Calculated results with some random noise added

Q: What does approximate HSE06 give for the H interstitial next to the O interstitial in ferroelectric orthorhombic HfO2?
A: The complex binding energy, H_i(+1) + O_i(0) → H_i–O_i(+1) is -0.07 eV.